Properties predicted by machine learning for possibly hypothetical materials.

We ran ML-r2SCAN+rVV10 on monoclinic Pu₃Ge₃Cl₂ [C2/m] and found that its interband ε2 (2 eV) is 13.1. When Nd2SiGe5Pt5 [P63mc] is calculated with ML-DFT (r2SCAN), the interband ε2 (0.75 eV) is 40.4. When SrCa3Zn8As8 [Pm] (at 300 K) is calculated with ML-DFT (r2SCAN), the median lifetime (heat carriers) is 8.1 ps. When a NbSe₂(0001)/YMg(110) stack, fit 2 is calculated with ML-r2SCAN+rVV10, the shortest distance across is 2.60 Å. When a RuAl(100)/K(100) stack is calculated with ML-r2SCAN+rVV10, the contact potential is 2.39 eV. When triclinic Na₂SiTe₃ [P1̄] is calculated with ML-r2SCAN+rVV10, the volume is 32.4 Å³/atom. When ZrNi6As3P [Pm] is calculated with ML-DFT (r2SCAN), the transverse sound speed is 2.76 km/s. We ran ML-DFT (r2SCAN) on monoclinic AlIn₄Ga₃Ni₈ [Cm] and found that its states at Fermi level with spin-orbit coupling is 0.416 per eV per atom.